A fitted model's guesses for known or invented materials (not simulated directly):

compound	space group	method	result
PrSeO3	P21/c	ML-r2SCAN+U	hole effective mass mp* 3.4 m_0
Tl3ScSb2Te6	C2/m, no. 12	ML-r2SCAN+rVV10	hole effective mass mp* 0.211 m_0
Tl2CuVSe4	C2/c	ML-r2SCAN+rVV10	hole effective mass mp* 1.22 m_0
B20H12Br2Mn2	P-1	ML-r2SCAN+rVV10	hole effective mass mp* 11.6 m_0
HgZnS2	Pna21, no. 33	ML-r2SCAN, averaged at 300 K, over all directions	average hole effective mass 1.00 m_0
AgAl5S8	Pmn21	ML-r2SCAN+rVV10	hole effective mass mp* 2.17 m_0
NaNdAs4N8	Pnma, no. 62	ML-r²SCAN	hole effective mass mp* 2.62 m_0
NaZnGaF6	P-31c	ML-r²SCAN	hole effective mass mp* 22.3 m_0
HfSi2O6	Pbcn, no. 60	ML-r²SCAN	hole effective mass mp* 4.0 m_0
Gd2O2IBr	P4mm, no. 99	ML-r2SCAN+rVV10	hole effective mass mp* 1.06 m_0
K2Ni2CoS4	Cmcm, no. 63	ML-r²SCAN	hole effective mass mp* 4.3 m_0
Ta2TeO8	C2/m, no. 12	ML-HSE06 with spin-orbit coupling where it matters, averaged at 300 K	avg. mh* at the HSE06 level 3.5 m_0